Output of a DFT surrogate:

compound	functional	remark	valence-band edge of the first layer above that of the second layer [eV]
GaP0.1875Sb0.8125/In0.25Ga0.75Sb on GaSb(001)	ML-HSE06 + SOC	this method failed a lab check	-0.1
Al0.125Ga0.875N/In0.3125Al0.6875N on Al0.4375Ga0.5625N(0001)	ML-HSE06 + SOC	this method failed a lab check	-0.1
InAs0.1875P0.8125/Hg0.5625Cd0.4375S on InP(001)	ML-HSE06 + SOC	this method failed a lab check	0.5
interface of In0.1875Ga0.8125As with In0.75Ga0.25As on a (001) GaAs0.9375Sb0.0625 substrate	ML-HSE06 + SOC	this method failed a lab check	-0.2
interface of AlSb with GaAs0.5Sb0.5 on a (001) GaSb substrate	ML-HSE06 + SOC	this method failed a lab check	-0.3
interface of Al0.375Ga0.625N with In0.0625Al0.75Ga0.1875N on a (0001) GaN substrate	ML-HSE06 + SOC	this method failed a lab check	0.2
interface of MgS with ZnSe0.75Te0.25 on a (001) Si0.3125Ge0.6875 substrate	ML-HSE06 + SOC	this method failed a lab check	-2.1
interface of In0.4375Al0.5625As0.5Sb0.5 with In0.1875Al0.8125Sb on a (110) Al0.75Ga0.25Sb substrate	ML-HSE06 + SOC	this method failed a lab check	-0.2
interface of Zn0.25Mg0.75Se with GaAs0.25Sb0.75 on a (001) InP substrate	ML-HSE06 + SOC	this method failed a lab check	-2.2
interface of Al0.3125Ga0.6875P0.6875Sb0.3125 with GaAs on a (110) GaAs0.6875Sb0.3125 substrate	ML-HSE06 + SOC	this method failed a lab check	0.0
interface of Zn0.5625Cd0.4375S0.5625Te0.4375 with InP on a (110) GaAs0.25Sb0.75 substrate	ML-HSE06 + SOC	this method failed a lab check	-0.1
interface of In0.25Al0.75As with MgS0.3125Te0.6875 on a (001) GaAs substrate	ML-HSE06 + SOC	this method failed a lab check	0.2
interface of In0.75Al0.25As with Al0.875Ga0.125As on a (001) InAs substrate	ML-HSE06 + SOC	this method failed a lab check	0.1
interface of GaP0.9375Sb0.0625 with In0.125Al0.6875Ga0.1875P on a (001) GaAs substrate	ML-HSE06 + SOC	this method failed a lab check	0.6
interface of Hg0.25Zn0.625Mg0.125Se with AlAs0.125P0.875 on a (001) InP substrate	ML-HSE06 + SOC	this method failed a lab check	-0.2
interface of In0.5625Ga0.4375As with AlAs0.1875Sb0.8125 on a (001) Al0.875Ga0.125Sb substrate	ML-HSE06 + SOC	this method failed a lab check	0.1
interface of Zn0.625Cd0.375S0.625Se0.375 with MgS0.875Se0.125 on a (001) In0.75Al0.25As substrate	ML-HSE06 + SOC	this method failed a lab check	1.0
interface of InAs with GaAs0.25Sb0.75 on a (001) InP substrate	ML-HSE06 + SOC	this method failed a lab check	-0.5
AlAs0.8125P0.1875/GaAs0.875P0.125 on AlP(001)	ML-HSE06 + SOC	this method failed a lab check	-0.7
interface of In0.125Ga0.875Sb with In0.5625Al0.375Ga0.0625Sb on a (001) In0.25Ga0.75Sb substrate	ML-HSE06 + SOC	this method failed a lab check	0.1
interface of In0.125Al0.1875Ga0.6875As with GaAs on a (001) GaAs substrate	ML-HSE06 + SOC	this method failed a lab check	-0.1
interface of In0.625Ga0.375As with InAs0.625P0.375 on a (001) In0.375Al0.625As substrate	ML-HSE06 + SOC	this method failed a lab check	0.1
interface of ZnTe with Zn0.1875Mg0.8125Se0.5Te0.5 on a (110) GaAs substrate	ML-HSE06 + SOC	this method failed a lab check	0.9
interface of Ge with In0.125Al0.5625Ga0.3125As0.625P0.375 on a (001) GaAs substrate	ML-HSE06 + SOC	this method failed a lab check	1.1
interface of In0.375Al0.625P with Al0.4375Ga0.5625As on a (001) Al0.9375Ga0.0625As0.3125P0.6875 substrate	ML-HSE06 + SOC	this method failed a lab check	-0.6
interface of In0.6875Al0.3125As with GaAs0.375Sb0.625 on a (001) InP substrate	ML-HSE06 + SOC	this method failed a lab check	-0.6
interface of In0.6875Al0.3125As0.5625P0.4375 with AlAs0.3125Sb0.6875 on a (001) GaSb substrate	ML-HSE06 + SOC	this method failed a lab check	-0.2
interface of MgS0.8125Se0.1875 with Si on a (001) Ge substrate	ML-HSE06 + SOC	this method failed a lab check	-2.0
InAs0.1875P0.8125/Al0.25Ga0.75As0.5Sb0.5 on InP(001)	ML-HSE06 + SOC	this method failed a lab check	-0.6
interface of InP with In0.0625Ga0.9375Sb on a (001) GaAs0.5Sb0.5 substrate	ML-HSE06 + SOC	this method failed a lab check	-1.3
interface of In0.9375Ga0.0625As with AlSb on a (110) InP substrate	ML-HSE06 + SOC	this method failed a lab check	-0.3
interface of In0.0625Al0.9375P with AlAs on a (110) GaAs substrate	ML-HSE06 + SOC	this method failed a lab check	-0.3